Estimates for ideal, clean interfaces

a tetragonal Sn(100)/tetragonal CuAu(101) junction was studied in estimated r2SCAN+rVV10, where its work of separation equals 1.75 J/m². Within estimated r2SCAN+rVV10, a tetragonal TiAl(101)/orthorhombic CdP2(010) junction (remark: this method failed a lab check: work of separation) is found to have a work of separation of 1.79 J/m².